Estimates for ideal, clean interfaces

{"compound": "Pm-3n Mo3Si(110) on F-43m VFeSb(110)", "method": "estimated r2SCAN+rVV10", "remark": "this method failed a lab check: work of separation", "ideal work of separation [J/m²]": 4.2}
{"compound": "RuO₂(110)/RuAl(110) interface", "method": "estimated r2SCAN+rVV10", "ideal work of separation [J/m²]": 3.07}
{"compound": "Nb₂Se₃(10-1)/cubic NbN(100) interface", "method": "estimated r2SCAN+rVV10", "ideal work of separation [J/m²]": 1.17}
{"compound": "Ta(111)/trigonal SiO₂(10-10) interface", "method": "estimated r2SCAN+rVV10", "remark": "this method failed a lab check: work of separation", "ideal work of separation [J/m²]": 3.14}
{"compound": "CuGaSe₂(101)/BeS(110) interface", "method": "estimated r2SCAN+rVV10", "ideal work of separation [J/m²]": 0.2}
{"compound": "SrO₂(001)/Zn₂SnO₄(010) [spinel (110)] interface", "method": "estimated r2SCAN+rVV10", "ideal work of separation [J/m²]": 0.89}
{"compound": "Nb₃Si₂(110)/LaSn₃(110) interface", "method": "estimated r2SCAN+rVV10", "ideal work of separation [J/m²]": 2.96}
{"compound": "Ni₃P(100)/TbTe(100) interface", "method": "estimated r2SCAN+rVV10", "ideal work of separation [J/m²]": 2.18}
{"compound": "I4/mcm Pt3Ge(112) on Fm-3m BaSe(100)", "method": "estimated r2SCAN+rVV10", "remark": "this method failed a lab check: work of separation", "ideal work of separation [J/m²]": 1.29}
{"compound": "I4/mmm PbF4(001) on Ia-3 Sc2O3(100)", "method": "estimated r2SCAN+rVV10", "ideal work of separation [J/m²]": 1.62}
{"compound": "C2/m Al2O3(100) on Ibam SiSe2(010)", "method": "estimated r2SCAN+rVV10", "ideal work of separation [J/m²]": 0.28}
{"compound": "ScAl₃(100)/IrSi(101) interface", "method": "estimated r2SCAN+rVV10", "ideal work of separation [J/m²]": 3.11}
{"compound": "SrF₂(110)/InGaO₃(0001) interface", "method": "estimated r2SCAN+rVV10", "ideal work of separation [J/m²]": 1.1}
{"compound": "SnF₃(100)/Zn₂SnO₄(001) [spinel (100)] interface", "method": "estimated r2SCAN+rVV10", "ideal work of separation [J/m²]": 0.99}
{"compound": "Cu(111)/TbAs(100) interface", "method": "estimated r2SCAN+rVV10", "ideal work of separation [J/m²]": 1.84}
{"compound": "ZnSb₂O₆(100)/MgSe₂(100) interface", "method": "estimated r2SCAN+rVV10", "ideal work of separation [J/m²]": 1.26}
{"compound": "TbHg(111)/cubic BN(111)A interface", "method": "estimated r2SCAN+rVV10", "remark": "this method failed a lab check: work of separation", "ideal work of separation [J/m²]": 3.42}
{"compound": "BAs(110)/Nd₂O₃(0001) interface", "method": "estimated r2SCAN+rVV10", "ideal work of separation [J/m²]": 1.18}
{"compound": "Ag(100)/cubic ZnS(100) interface", "method": "estimated r2SCAN+rVV10", "remark": "this method failed a lab check: work of separation", "ideal work of separation [J/m²]": 0.93}
{"compound": "KLaS₂(10-14)/ZrS₃(001) interface", "method": "estimated r2SCAN+rVV10", "ideal work of separation [J/m²]": 0.36}
{"compound": "Fd-3m NdMg2(111) on Pm-3m YbIn(111)", "method": "estimated r2SCAN+rVV10", "ideal work of separation [J/m²]": 2}
{"compound": "Li₃P(0001)/ThS₂(001) interface", "method": "estimated r2SCAN+rVV10", "ideal work of separation [J/m²]": 1.21}
{"compound": "LaH₂(111)/SrTe(100) interface", "method": "estimated r2SCAN+rVV10", "remark": "this method failed a lab check: work of separation", "ideal work of separation [J/m²]": 0.68}
{"compound": "CdAs₂(100)/BaZnOS(011) interface", "method": "estimated r2SCAN+rVV10", "ideal work of separation [J/m²]": 0.74}
{"compound": "BaAg₅(11-21)/TlCl(110) interface", "method": "estimated r2SCAN+rVV10", "remark": "this method failed a lab check: work of separation", "ideal work of separation [J/m²]": 0.77}
{"compound": "ScAlN₂(100) [wurtzite (11-20)]/TlAgTe(001) interface", "method": "estimated r2SCAN+rVV10", "ideal work of separation [J/m²]": 0.79}
{"compound": "La₃TaO₇(100)/BaO(100) interface", "method": "estimated r2SCAN+rVV10", "ideal work of separation [J/m²]": 0.9}
{"compound": "Sn(101)/Ti₅Si₃(10-11) interface", "method": "estimated r2SCAN+rVV10", "ideal work of separation [J/m²]": 2.57}
{"compound": "BaBr₂(100)/CdTe(110) interface", "method": "estimated r2SCAN+rVV10", "ideal work of separation [J/m²]": 0.37}
{"compound": "hexagonal CdS(10-10)/KZnF₃(100) interface", "method": "estimated r2SCAN+rVV10", "ideal work of separation [J/m²]": 0.63}
{"compound": "Fe(110)/Ba₂PCl(10-14) interface", "method": "estimated r2SCAN+rVV10", "remark": "this method failed a lab check: work of separation", "ideal work of separation [J/m²]": 1.68}
{"compound": "Pm-3n Mo3Si(110) on Pm-3m PrMg(110)", "method": "estimated r2SCAN+rVV10", "ideal work of separation [J/m²]": 3.15}